Surrogate-model predictions

CuScO<sub>2</sub>(11-20) (P6<sub>3</sub>/mmc) deposited on ZnS(110) (F-43m) | surrogate r2SCAN+rVV10 | work per unit area to separate the interface into two free surfaces 0.9 J m-2
Ti<sub>2</sub>C(100) (Fd-3m) deposited on Pt(110) (Fm-3m) | surrogate r2SCAN+rVV10 | work per unit area to separate the interface into two free surfaces 4.7 J m-2
BP(111)B (F-43m) deposited on MoS<sub>2</sub>(0001) (P6<sub>3</sub>/mmc) | surrogate r2SCAN+rVV10 | work per unit area to separate the interface into two free surfaces 0.5 J m-2
Zr<sub>5</sub>Si<sub>3</sub>(10-11) (P6<sub>3</sub>/mcm) deposited on TiTe<sub>2</sub>(0001) (P-3m1) | surrogate r2SCAN+rVV10 | work per unit area to separate the interface into two free surfaces 1.7 J m-2